A fitted model's guesses for possibly hypothetical materials

ML-HSE06 run on AlGaN2 [Pna21, #33], gallium vacancy (V_Ga) (remark: further charges may be stable) finished: E(0/−1) - E_VBM = 1.86 eV
ML-HSE06 run on Cu2Al2TeSe3 [C2], N on Te's site (remark: further charges may be stable) finished: E(0/−1) - E_VBM = 0.04 eV